Estimates for ideal, clean interfaces

1. Ni₂Si(101) (Pnma) with a LiTl(110) (Pm-3m) overlayer: ML-estimated r2SCAN+rVV10 W_sep 2.07 J m⁻²
2. BaZnF₄(010) (Cmc2₁) with a NbP(101) (I4₁md) overlayer: ML-estimated r2SCAN+rVV10 (remark: this method failed a lab check: work of separation) W_sep 0.69 J m⁻²
3. Y₂SiO₅(10-1) (C2/c) with a ScB₂(10-11) (P6/mmm) overlayer: ML-estimated r2SCAN+rVV10 (remark: this method failed a lab check: work of separation) W_sep 1.62 J m⁻²
4. Fd-3m ScNi2(111) on P63/mmc Ti3Al(0001): ML-estimated r2SCAN+rVV10 W_sep 4.74 J m⁻²
5. Ta(110) on RhSi(110) (FeSi structure): ML-estimated r2SCAN+rVV10 (remark: this method has passed no lab check, and failed one on pairs that react) W_sep 4.2 J m⁻²
6. Pd(111)/B-ended VB₂(0001) stack: ML-estimated r2SCAN+rVV10 (remark: this method has passed no lab check, and failed one on pairs that react) W_sep 4.14 J m⁻²
7. ThCl₄(100) (I4₁/amd) with an Ag₅SbS₄(110) (Cmc2₁) overlayer: ML-estimated r2SCAN+rVV10 W_sep 0.46 J m⁻²
8. Fm-3m Co2MnAl(100) on Pbca ZnSb(100): ML-estimated r2SCAN+rVV10 (remark: this method failed a lab check: work of separation) W_sep 2.31 J m⁻²
9. GdTaO₄(11-1) (P2/c) with a TiB(001) (Pnma) overlayer: ML-estimated r2SCAN+rVV10 (remark: this method failed a lab check: work of separation) W_sep 2.02 J m⁻²
10. CuGaSe₂(101) (I-42d) with a Fe₂B(101) (I4/mcm) overlayer: ML-estimated r2SCAN+rVV10 (remark: this method failed a lab check: work of separation) W_sep 1.47 J m⁻²
11. NiAl(110) (Pm-3m) with a Fe₃Al₂Si₄(010) (Cmcm) overlayer: ML-estimated r2SCAN+rVV10 W_sep 2.71 J m⁻²
12. Li₃Sb(100) (Fm-3m) with a Ru(0001) (P6₃/mmc) overlayer: ML-estimated r2SCAN+rVV10 (remark: this method failed a lab check: work of separation) W_sep 2.15 J m⁻²
13. TaON(11-1) (P2₁/c) with an AgScO₂(01-12) (R-3m) overlayer: ML-estimated r2SCAN+rVV10 W_sep 1.69 J m⁻²
14. GeSe(100) (Pnma) with a Ti₂O₃(11-20) (R-3c) overlayer: ML-estimated r2SCAN+rVV10 (remark: this method failed a lab check: work of separation) W_sep 0.59 J m⁻²
15. ZrGe₂(021) (Cmcm) with a Zr₅Si₃(10-10) (P6₃/mcm) overlayer: ML-estimated r2SCAN+rVV10 W_sep 3.12 J m⁻²
16. CuAu(101) (P4/mmm) with a BaAg₅(10-10) (P6/mmm) overlayer: ML-estimated r2SCAN+rVV10 W_sep 2.03 J m⁻²